# Properties predicted by machine learning for materials that may not exist

Formula	Functional	Remark	Young's modulus (Y) [GPa]
Ta–Ge–Te–Se glass (14 at.% Ta, 17 at.% Ge, 27 at.% Te and 42 at.% Se)	ML-r2SCAN+rVV10	a learned potential made the glass	23
Si–Te–Se glass (9 at.% Si, 63 at.% Te and 28 at.% Se)	ML-r2SCAN+rVV10	a learned potential made the glass	17
Al0.33W0.23In0.23Sn0.21Ox glass	ML-r2SCAN+rVV10	a learned potential made the glass	99
amorphous Zr52Ba42Ni6 oxide	ML-r2SCAN+rVV10	a learned potential made the glass	71
Ti–Ta–Mo–W glass (77 at.% Ti, 13 at.% Ta, 7 at.% Mo and 3 at.% W)	ML-DFT-r2SCAN	a learned potential made the glass; the modulus is about 15% above a fully relaxed glass's	92
amorphous Ca61La32Al7 oxide	ML-r2SCAN+rVV10	a learned potential made the glass	72
Pb0.54Bi0.31Zr0.15Ox glass	ML-r2SCAN+rVV10	a learned potential made the glass	36
amorphous Ag39Sn29La27In5 oxide	ML-r2SCAN+rVV10	a learned potential made the glass	80